{"compound": "Cu4FeS4", "space_group": "I-42m", "method": "ML-PBEsol", "formation energy [eV/atom]": -0.3}
{"compound": "Ti2Ga2N", "space_group": "C2/m", "method": "ML-r²SCAN", "formation energy [eV/atom]": -1.0}
{"compound": "K2NaCu6AsS7", "space_group": "P2/m", "method": "ML-r²SCAN", "formation energy [eV/atom]": -0.6}
{"compound": "La4PNSe2", "space_group": "P2/m", "method": "ML-r²SCAN+rVV10", "formation energy [eV/atom]": -2.0}
{"compound": "Mn3Zn3Co4Ni8W6", "space_group": "Cmcm", "method": "ML-r²SCAN", "formation energy [eV/atom]": 0.0}
{"compound": "Mg4Zr3Sc5Zn6N15", "space_group": "R-3m", "method": "ML-r²SCAN", "formation energy [eV/atom]": -1.3}
{"compound": "BaCa5Mg2", "space_group": "Immm", "method": "ML-r²SCAN", "formation energy [eV/atom]": 0.0}
{"compound": "Ba6V9MoCl2O28", "space_group": "C2/c", "method": "ML-HSE06+D3", "formation energy [eV/atom]": -2.8}
{"compound": "La2Ru4GaAl3", "space_group": "P-4m2", "method": "ML-r²SCAN", "formation energy [eV/atom]": -0.6}
{"compound": "La2Sn3Bi5", "space_group": "Cmmm", "method": "ML-r²SCAN", "formation energy [eV/atom]": -0.4}
{"compound": "La3Ni2Ga3", "space_group": "C2/m", "method": "ML-r²SCAN", "formation energy [eV/atom]": -0.6}
{"compound": "Cr2MoO5", "space_group": "C2/c", "method": "ML-r²SCAN+U", "formation energy [eV/atom]": -2.2}